# Predictions of a model fitted to DFT for real and hypothetical materials

[ML-HSE06] K₄HgNp₃O₁₂ (#59): clamped-ion dielectric permittivity ε(∞) = 3.91